# Learned estimates of DFT results for real and hypothetical materials (not simulated directly)

When the point defect Si_{P} in manganese diphosphide (MnP2) (P4_32_12) is calculated with ML-r2SCAN with HSE06 band edges (remark: further charges may be stable), the transition level above valence band (0/-1) is 0.38 eV.

We ran ML-r2SCAN+rVV10 with HSE06 band edges on the point defect H_{i} in (pentafluorophenyl)silver(I) (AgC6F5) (Cmcm) (remark: further charges may be stable) and found that its transition level above valence band (0/-1) is 2.56 eV.

We ran ML-HSE06 on Sr on Ga's site in FeGa7O12 (Pmmm) (remark: further charges may be stable) and found that its transition level above valence band (0/-1) is 0.76 eV.

When the point defect v_{Ge} in GeRb2S3 (C2/m) is calculated with ML-r2SCAN+rVV10 with HSE06 band edges (remark: further charges may be stable), the transition level above valence band (0/-1) is 2.42 eV.